Task: estimate the ML-r²SCAN+rVV10 result for a silver(111)/nickel tungstate (010) junction (remark: this method failed a lab check).
Answer: interface separation energy 0.8 J/m2

Q: What does ML-HSE06 give for LiSrLaWO6 in No. 159?
A: The predicted E_g is 4.7 eV.

Task: estimate the ML-r²SCAN+rVV10 result for single-layer platinum diselenide/Nb2CS2.
Answer: work of adhesion W_adh for rigid separation 0.3 J/m2

Q: What does ML-r2SCAN give for Tl2U3TiO12 in No. 166?
A: The effective mass of a hole (m*_h) is 4 m_0.

Task: estimate the ML-r2SCAN result for a single gallium impurity atom in As (arsenic) in No. 225.
Answer: enthalpy of dissolution of the solute from its elemental form -0.2 eV

Q: What does ML-r2SCAN give for melt-quenched amorphous 86.2SnO2·6.6In2O3·3.9Ga2O3·3.3ZrO2 (remark: a learned potential made the glass)?
A: The total dielectric constant (electronic + ionic) is 15.

Task: estimate the ML-r2SCAN result for Ra2Pb3O8 in No. 12.
Answer: bulk modulus K 86 GPa

Q: What does ML-r²SCAN+rVV10 give for H2Si (213) in No. 140?
A: The surface formation energy is 0.2 J/m2.

Task: estimate the ML-r²SCAN+rVV10 result for Sb5O7Cl in No. 190.
Answer: effective mass of a hole (m*_h) 2.2 m_0

Q: What does ML-r2SCAN give for Y2Sc2SbSe3 (010) in No. 36?
A: The vacuum work function is 3.2 eV.

Q: What does ML-r²SCAN+rVV10 give for SrGeS2 in C2/m?
A: The predicted E_g is 0.9 eV.

Q: What does ML-r²SCAN+rVV10 give for melt-quenched amorphous 72ZnO·18GeO2·10WO3 (remark: a learned potential made the glass)?
A: The ΔE_f is -1.7 eV/atom.

Task: estimate the ML-r²SCAN+rVV10 result for AuGaCl2F2 in No. 2.
Answer: predicted E_g 2.0 eV

Task: estimate the ML-r2SCAN result for amorphous zirconia covered by Ir3Rh (remark: a learned potential made the glass; this method failed a lab check).
Answer: eWF 4.8 eV

Q: What does ML-r2SCAN give for the Sb_Ag–Ag_Sb double antisite in AgRuSb in No. 216 (charge: 0)?
A: The close anti-site pair energy is 1.2 eV.

Task: estimate the ML-r2SCAN result for Y4PbSb3 (011) in No. 59.
Answer: vacuum work function 3.7 eV

Task: estimate the ML-r²SCAN+rVV10 result for TiAg2Cl2F24 in R3.
Answer: predicted E_g 1.3 eV

Task: estimate the ML-HSE06 result for SnO(SeO4) in No. 62.
Answer: ε_∞ 2.9

Task: estimate the ML-r2SCAN result for CaGa2O4 in Pbcn (at 300 K).
Answer: lattice contribution to thermal conductivity in the isotopically pure limit 5 W/m·K

Task: estimate the ML-r2SCAN result for amorphous SiO2/HfO2 with an oxide layer of 50% Ba and 50% Sr (remark: a learned potential made the glass; this method failed a lab check; the HfO2 is largely crystalline).
Answer: gate threshold voltage shift -1.29 V

Task: estimate the ML-r²SCAN+rVV10 result for Y3Mg7Al3In2Ir3 in No. 65.
Answer: shear elastic modulus 41 GPa

Q: What does ML-r2SCAN give for Ru dissolved in Al at 700 K?
A: The free energy of solute segregation to grain boundaries is -0.5 eV.

Q: What does ML-r²SCAN+rVV10 give for melt-quenched amorphous 91Ta2O5·9Y2O3 (remark: a learned potential made the glass)?
A: The mass density ρ_m is 7.4 g cm⁻³.

Task: estimate the ML-r2SCAN result for a single zirconium impurity atom in Cu (copper) in No. 194.
Answer: enthalpy of dissolution of the solute from its elemental form 0.6 eV